Approximate values from a learned model for real and hypothetical materials (not simulated directly).

a-HfO2–crystalline W3ZrC4 interface, with 4.5 O/nm² at the interface by ML-r2SCAN (remark: a learned potential made the glass; this method failed a lab check) => WF_eff 4.1 eV
a-ZrO2–AgHf interface by ML-r2SCAN (remark: a learned potential made the glass; this method failed a lab check) => WF_eff 3.7 eV